Calculated results with some random noise added

1. zinc-blende CdTe [F-43m], nearest-neighbour pair of Ga at a site normally held by Cd and the V_Cd defect: approximate HSE06 defect-pair binding energy for Ga_Cd(+1) + v_Cd(0) → Ga_Cd–v_Cd(+1) 0.07 eV
2. 4H-SiC, substitutional phosphorus on the carbon sublattice next to phosphorus replacing a silicon atom: approximate HSE06 complex binding energy for total charge 0 0.69 eV
3. InGaZnO4 [P2/m], Sn substituting for In paired with Sn in place of one In atom, an ordered alloy: approximate HSE06 charge-neutral pair binding energy -0.84 eV
4. monoclinic HfO2, Zr atom occupying a Hf site paired with a Cu atom at an interstitial site: approximate HSE06 binding energy for all-neutral constituents 0.16 eV